Estimates, from a fitted model

Columns: ML-estimated band gap [electron-volts]; ML-estimated melting point [K]; ML-estimated polycrystalline bulk modulus [GPa]
MoSe$_{1.7}$S$_{0.0096}$Te$_{0.3104}$ is 1.44 1456 47
Mg$_{0.8}$Zn$_{0.2}$Al$_{2}$S$_{4}$ is 4.07 1437 79
Gd$_{4}$B$_{0.9}$Mn$_{0.1}$C$_{2}$Br$_{3}$ is 0.71 1529 54
Cs$_{2}$Zn$_{3}$S$_{3.92}$Te$_{0.08}$ is 3.77 1366 31
InSb$_{2}$Se$_{4}$I is 1.32 880 27
Y3.5Tm0.5TiSe4O4 is 0.31 1837 79
Si2C2NiBr2 is 1.73 1046 37
MnSe$_{3}$ is 1.25 975 38
Rb$_{4}$InSbF$_{12}$ is 6.42 884 24
AgSe$_{3}$Rh$_{3}$Cl$_{4}$ is 1.14 1029 60
LiO$_{0.4}$S$_{0.6}$H is 4.99 703 17
Cs$_{2.8}$Rb$_{0.2}$Mo$_{2}$BrO$_{7}$ is 3.83 1059 21
Ag$_{0.97}$Cu$_{0.03}$NO$_{2}$ is 2.63 510 28
K2Hg4Se5 is 1.44 923 27
Tl$_{8}$Sn$_{5}$S$_{14}$ is 1.68 847 22
Ge$_{0.43}$Sn$_{0.57}$Te (R3m) is 0.41 799 33
InSb$_{2}$O$_{4}$Br is 2.56 1105 59
C$_{0.94}$N$_{0.06}$ is 1.76 1729 110
CsEuSnS$_{4}$ is 1.71 1153 24
LaNdSe$_{3}$ is 1.55 1842 68
MgCdGe$_{2}$As$_{3.4}$Sb$_{0.6}$ is 0.98 934 64
NaCdP (Pnma) is 1.09 1139 47
La$_{2}$NbBaO$_{6}$ is 3.89 2380 110
Rb$_{4}$Sn$_{3}$PbI$_{12}$ (Pnma) is 1.41 678 14